Surrogate-model predictions for materials that may not exist (not calculations).

compound & space group & case & functional & ΔE$_{f}$ [eV] \\
\hline
ZrNiBN & P4/nmm, #129 & Vac$_{\mathrm{Zr}}^{×}$, under zirconium-rich conditions & ML-r²SCAN & 4.10 \\
Rh$_{3}$NiGa$_{3}$ & C2/m, #12 & Vac$_{\mathrm{Rh}}^{×}$, under rhodium-rich conditions & ML-r²SCAN & 1.08 \\
La$_{3}$ZrIr$_{8}$ & R3m, #160 & Vac$_{\mathrm{Zr}}^{×}$, under zirconium-rich conditions & ML-r²SCAN & 2.66 \\
Ba3Zr2MoO9 & Pnma & neutral O vacancy, O-rich & ML-r²SCAN & 5.89 \\
Ca$_{2}$Ti$_{4}$B$_{3}$N$_{3}$ & Imm2, #44 & Vac$_{\mathrm{N}}^{×}$, under nitrogen-rich conditions & ML-r²SCAN & 4.28 \\
Y$_{5}$Cu$_{2}$Te & I4/mcm, #140 & Vac$_{\mathrm{Y}}^{×}$, under yttrium-rich conditions & ML-r²SCAN & 1.32 \\
Pu(HAsO$_{3}$)$_{2}$ & P$\bar{3}$m1, #164 & Vac$_{\mathrm{H}}^{×}$, under hydrogen-rich conditions & ML-r2SCAN+rVV10 & 1.50 \\
Ag$_{2}$HgGeSe$_{4}$ & I$\bar{4}$, #82 & Vac$_{\mathrm{Ag}}^{×}$, under silver-rich conditions & ML-r2SCAN+rVV10 & 0.49 \\
Y2AlSe & Cmcm & neutral Se vacancy, Se-rich & ML-r²SCAN & 4.65 \\
K$_{3}$AuS & Pnma, #62 & Vac$_{\mathrm{K}}^{×}$, under potassium-rich conditions & ML-r²SCAN & 2.34 \\
Bi$_{6}$O$_{8}$Se & P4/mmm, #123 & Vac$_{\mathrm{Se}}^{×}$, under selenium-rich conditions & ML-r²SCAN & 2.02 \\
YbYCo$_{2}$N$_{4}$ & Pmmn, #59 & Vac$_{\mathrm{Y}}^{×}$, under yttrium-rich conditions & ML-r²SCAN & 7.41 \\